C10H14Mg2Br2N4Se2 [#14], missing hydrogen atom by ML-DD-RSH-CAM (remark: further charges may be stable) → transition level above valence band (0/-1) 3.65 eV
stannite-type copper zinc tin sulphide, missing copper atom by ML-DD-RSH-CAM (remark: further charges may be stable) → transition level above valence band (0/-1) 0.14 eV
RbLiMoO4 [Cc], interstitial H by ML-HSE06 (remark: further charges may be stable) → transition level above valence band (0/-1) 5.15 eV
tetragonal double perovskite GaSr2SbO6, lithium at the strontium position by ML-r²SCAN with HSE06 band edges (remark: further charges may be stable) → transition level above valence band (0/-1) 0.77 eV
CuHg2InS4 [Pmn21], Cu vacancy by ML-r²SCAN with HSE06 band edges (remark: further charges may be stable) → transition level above valence band (0/-1) 0.02 eV
P2S7 [#14], chlorine at the sulfur position by ML-HSE06 (remark: further charges may be stable) → transition level above valence band (0/-1) 1.82 eV
InCu2BSe4 [#82], tin at the indium position by ML-r²SCAN with HSE06 band edges (remark: further charges may be stable) → transition level above valence band (0/-1) 1.45 eV
TiMg3CaN4 [#88], calcium antisite on the magnesium site by ML-r²SCAN with HSE06 band edges (remark: further charges may be stable) → transition level above valence band (0/-1) 3.51 eV
SrSO4 [Pnma], N on O's site by ML-r²SCAN with HSE06 band edges (remark: further charges may be stable) → transition level above valence band (0/-1) 2.73 eV
indium(III) iodate [#173], iron at the indium position by ML-r²SCAN with HSE06 band edges (remark: further charges may be stable) → transition level above valence band (0/-1) 2.95 eV
Zr2CsN3 [#187], nitrogen self-interstitial by ML-r²SCAN+rVV10 with HSE06 band edges (remark: further charges may be stable) → transition level above valence band (0/-1) 1.23 eV
Zn4TeSe3 [P-43m], N on Te's site by ML-HSE06 (remark: further charges may be stable) → transition level above valence band (0/-1) 0.07 eV
Zr3Sr2O8 [#12], gadolinium at the zirconium position by ML-HSE06 (remark: further charges may be stable; 4f levels left out) → transition level above valence band (0/-1) 0.76 eV
TiZrRa2S6 [#225], titanium antisite on the zirconium site by ML-r²SCAN with HSE06 band edges (remark: further charges may be stable) → transition level above valence band (0/-1) 1.20 eV
Al3AgAs2Se2 [#115], missing selenium atom by ML-DD-RSH-CAM (remark: further charges may be stable) → transition level above valence band (0/-1) 1.42 eV
M'-fergusonite holmium orthotantalate, tantalum self-interstitial by ML-HSE06 (remark: further charges may be stable; 4f levels left out) → transition level above valence band (0/-1) 4.74 eV
TcAl2MnSrO7 [#8], magnesium at the aluminum position by ML-DD-RSH-CAM (remark: further charges may be stable) → transition level above valence band (0/-1) 1.55 eV
MnK6Se4 [#186], missing potassium atom by ML-r²SCAN+rVV10 with HSE06 band edges (remark: further charges may be stable) → transition level above valence band (0/-1) 0.90 eV
GaInCu2S4 [#82], fluorine at the sulfur position by ML-r²SCAN with HSE06 band edges (remark: further charges may be stable) → transition level above valence band (0/-1) 1.35 eV
Mn3Sm2Sb4S12 [#2], missing antimony atom by ML-HSE06 (remark: further charges may be stable; 4f levels left out) → transition level above valence band (0/-1) 0.28 eV
silicon(IV) oxide [#154], carbon at the oxygen position by ML-PBE0 (remark: further charges may be stable) → transition level above valence band (0/-1) 5.78 eV
brownmillerite-type C2A, chromium at the aluminum position by ML-r²SCAN with HSE06 band edges (remark: further charges may be stable) → transition level above valence band (0/-1) 4.55 eV
Sb4Te9 [#29], arsenic at the tellurium position by ML-r²SCAN+rVV10 with HSE06 band edges (remark: further charges may be stable) → transition level above valence band (0/-1) 0.00 eV
zirconium(IV) molybdate [#12], hydrogen interstitial by ML-HSE06 (remark: further charges may be stable) → transition level above valence band (0/-1) 4.19 eV
CuGa3As2Te2 [P-4m2], S on As's site by ML-DD-RSH-CAM (remark: further charges may be stable) → transition level above valence band (0/-1) 1.16 eV
SnBeAg2Se4 [#82], titanium at the tin position by ML-r²SCAN+rVV10 with HSE06 band edges (remark: further charges may be stable) → transition level above valence band (0/-1) 1.18 eV
CuBaSbOSe2 [#11], nitrogen at the oxygen position by ML-r²SCAN with HSE06 band edges (remark: further charges may be stable) → transition level above valence band (0/-1) 0.11 eV
Ca3SiO [#74], boron at the silicon position by ML-r²SCAN with HSE06 band edges (remark: further charges may be stable) → transition level above valence band (0/-1) 0.11 eV
BeSiAsP [#9], lithium at the beryllium position by ML-HSE06 (remark: further charges may be stable) → transition level above valence band (0/-1) 0.05 eV
germanium(IV) selenide [#14], aluminum at the germanium position by ML-r²SCAN+rVV10 with HSE06 band edges (remark: further charges may be stable) → transition level above valence band (0/-1) 0.64 eV
zinc monosulfide [#216], bismuth at the sulfur position by ML-HSE06 (remark: further charges may be stable) → transition level above valence band (0/-1) 1.71 eV
Cu2CdSnSe2S2 [C2], Hf on Cd's site by ML-r²SCAN with HSE06 band edges (remark: further charges may be stable) → transition level above valence band (0/-1) 1.15 eV